Machine-learning estimates, not calculations

With ML-r2SCAN+rVV10, we obtain for tetragonal lanthanum oxychloride (001) on top of cubic cobalt(II) oxide (100) a separation work of 0.54 J/m^2. With ML-r2SCAN+rVV10, we obtain for tetragonal zirconium trialuminide (101) on top of hexagonal tungsten diboride (0001) a separation work of 4.21 J/m^2. Calculations on cubic boron nitride (110) on top of orthorhombic calcium titanate (100) with ML-r2SCAN+rVV10 yield a separation work of 1.05 J/m^2. With ML-r2SCAN+rVV10, we obtain for cobalt aluminide (110) on aluminum fluoride (01$\bar{1}$2) (rhombohedral trifluoride structure) (remark: this method failed a lab check: a work of adhesion's change between two substrates) an ideal work of separation (W$_{sep}$) of 0.45 J/m^2. With ML-r2SCAN+rVV10, we obtain for orthorhombic calcium titanate (100) on top of trigonal barium antimonate (10$\bar{1}$1) a separation work of 0.94 J/m^2. With ML-r2SCAN+rVV10, we obtain for P-6m2 WC(10-11) on Pnma FeB(110) a separation work of 4.18 J/m^2. Calculations on Pc Ag2ZnSiS4(010) on P-3m1 Er2O2Se(0001) with ML-r2SCAN+rVV10 yield a separation work of 0.78 J/m^2. With ML-r2SCAN+rVV10, we obtain for cubic ZrRh$_{3}$(100) on top of hexagonal indium nitride (10$\bar{1}$0) (remark: this method failed a lab check: work of separation) a separation work of 2.96 J/m^2. With ML-r2SCAN+rVV10, we obtain for α-Al(111) on top of cubic ScPt$_{3}$(100) a separation work of 4.66 J/m^2. With ML-r2SCAN+rVV10, we obtain for α-W(110) on top of cubic rubidium hexachloroplatinate (100) (remark: this method failed a lab check: work of separation) a separation work of 0.48 J/m^2. With ML-r2SCAN+rVV10, we obtain for copper(001) on zirconium disilicide (001) (C49 structure) (remark: this method has passed no lab check, and failed one on pairs that react) an ideal work of separation (W$_{sep}$) of 2.98 J/m^2. With ML-r2SCAN+rVV10, we obtain for cubic germanium(111) on top of cubic cesium bromide (110) a separation work of 0.36 J/m^2.